Estimates, from a fitted model

Each compound, then its ML-estimated lattice constant a [nm]
PdLuTi (space group F-43m, no. 216), 0.677
Ti0.65W0.35B2 (space group P6/mmm, no. 191), 0.3160
TaPt2Si (space group Fm-3m, no. 225), 0.645
Nb8.36Fe4.64 (space group R-3m, no. 166), 0.5036
Ho2NiS4 (space group Fd-3m, no. 227), 0.895
ZnSr2O3F (space group I4/mmm, no. 139), 0.3769
AgFeSeF (space group P4/nmm, no. 129), 0.3840
Gd4Mo7Sb6 (space group Im-3m), 0.735
Ca4InMn2Ag (space group F-43m, no. 216), 0.844
AlTbTe (space group P-62m, no. 189), 0.5410
PtIn (space group P213, no. 198), 0.5098
Sr7As23Ag44 (space group Fm-3m, no. 225), 1.009
Na3RbSiTe4 (space group I41/a, no. 88), 1.152
InFeRh3S7 (space group P63), 0.895
Nd0.9Pr0.1Co1.71As2 (space group I4/mmm, no. 139), 0.4060
Ca3.77Y0.23Bi3 (space group I-43d), 1.042
Ba2Ca2FeF11 (space group P32), 0.777
Ca3Ba2Si3H2O12 (space group P42/n, no. 86), 0.863
Fe3TmB2 (space group P6/mmm, no. 191), 0.5122
CaZr10Sb5 (space group I4/mcm, no. 140), 0.920
Na3SbO3 (space group P213), 0.848
FeDyPO (space group P4/nmm, no. 129), 0.3812
Nb3SiS6 (space group P63/mcm, no. 193), 0.661
LiBr0.7N0.3O3 (space group R-3c, no. 167), 0.744